According to ML-r²SCAN, Zr4Sc6Mn3Zn9Mo3 (Fmmm, no. 69) has a shear modulus G of 48.6 GPa.